N15H11FO2S (P-1) by ML-r2SCAN+SOC => linear spin-splitting coefficient for holes 0.0000 eV Å
CdRu2IBr8 (P-1) by ML-r2SCAN+SOC => linear spin-splitting coefficient for holes 0.0000 eV Å